Estimates for ideal, clean interfaces

Formula, Functional, Remark, Work of separation (WoS) [J/m²]
C49 ZrSi₂(010) on hexagonal WN(101̄0), ML-r2SCAN+rVV10, -, 2.99
P-3m1 Co2AlSi2(0001) on Pnma PdGe(111), ML-r2SCAN+rVV10, -, 2.39
Pm-3m Ba3SnO(100) on Fd-3m YNi2(100), ML-r2SCAN+rVV10, -, 1.88
Fm-3m Ca(110) on Fm-3m LaMg3(110), ML-r2SCAN+rVV10, -, 1.31
P6/mmm SrPd5(10-10) on P63/mmc AuSn(10-10), ML-r2SCAN+rVV10, -, 3.25
delafossite PtCoO₂(0001) on oP₁₀-CrB₄(001), ML-r2SCAN+rVV10, -, 6.06
tetragonal Sr₂Nb₅O₉(001) on tetragonal CuAl₂(110), ML-r2SCAN+rVV10, -, 1.6
P4/mbm V3B2(201) on P4mm BaTiO3(110), ML-r2SCAN+rVV10, this method failed a lab check: work of separation, 2.29
I4/mmm TiGa3(112) on P-43m Cu3VS4(100), ML-r2SCAN+rVV10, this method failed a lab check: work of separation, 1.46
hexagonal Cr₂AlC(0001) on 413 MAX phase AlTi₄N₃(0001), ML-r2SCAN+rVV10, -, 5.6
cubic HfO₂(110) on sulvanite-type Cu₃TaTe₄(110), ML-r2SCAN+rVV10, -, 0.79
rhombohedral NiBr₂(0001) on trigonal AlPO₄(0001), ML-r2SCAN+rVV10, -, 0.25